Sc3Os2Ir (P4/mmm) by ML-r²SCAN -> ε2 at 1.25 eV excluding the intraband (Drude) term 9.1
SrZrPtMn2 (I-4m2) by ML-r²SCAN -> ε2 at 1.25 eV excluding the intraband (Drude) term 20.4
AgPTe (P21) by ML-r²SCAN -> ε2 at 1.25 eV excluding the intraband (Drude) term 5.66
Sr2Ca2Zn (I4/mmm) by ML-r²SCAN -> ε2 at 1.25 eV excluding the intraband (Drude) term 15.6
Ag7ZnAs2 (I4/mmm) by ML-r²SCAN -> ε2 at 1.25 eV excluding the intraband (Drude) term 22.6
TiCrZnC (P-6m2) by ML-r²SCAN -> ε2 at 1.25 eV excluding the intraband (Drude) term 30.8
ZnSb2 (Pnnm) by ML-r²SCAN -> ε2 at 1.25 eV excluding the intraband (Drude) term 22.4
ThTa15Ti2N13 (Pnma) by ML-r²SCAN -> ε2 at 1.25 eV excluding the intraband (Drude) term 31.3
La3YPd17 (P4/mmm) by ML-r²SCAN -> ε2 at 1.25 eV excluding the intraband (Drude) term 9.0
Pd6ZnAs2 (C2/m) by ML-r²SCAN -> ε2 at 1.25 eV excluding the intraband (Drude) term 29.0
Sc3Ti3MnIn (P4mm) by ML-r²SCAN -> ε2 at 1.25 eV excluding the intraband (Drude) term 29.0
CaSc3Ni2 (Pmc21) by ML-r²SCAN -> ε2 at 1.25 eV excluding the intraband (Drude) term 23.6
Ba2SrMg11Pt6 (P-6m2) by ML-r²SCAN -> ε2 at 1.25 eV excluding the intraband (Drude) term 28.8
La3MnZn2 (P4/mmm) by ML-r²SCAN -> ε2 at 1.25 eV excluding the intraband (Drude) term 31.1
Co4ZnPC2 (P-6m2) by ML-r²SCAN -> ε2 at 1.25 eV excluding the intraband (Drude) term 29.3
BaLaNi4Sn2 (I4/mmm) by ML-r²SCAN -> ε2 at 1.25 eV excluding the intraband (Drude) term 17.6